Estimates for ideal, clean interfaces

Within ML-r²SCAN+rVV10, rhombohedral KErTe₂(101̄4) on top of tetragonal CuGaSe₂(110) is found to have a work of separation W_sep of 0.41 J/m².
Within ML-r²SCAN+rVV10, cubic SrPd₂(111) on top of α-CaF₂(110) (remark: this method failed a lab check: work of separation) is found to have a work of separation W_sep of 0.7 J/m².
Within ML-r²SCAN+rVV10, orthorhombic ScSi(111) on top of CrVO4-type InVO₄(010) (remark: this method failed a lab check: work of separation) is found to have a work of separation W_sep of 1.76 J/m².
Within ML-r²SCAN+rVV10, cubic Sc₃InN(100) on top of B32 LiGa(110) is found to have a work of separation W_sep of 1.74 J/m².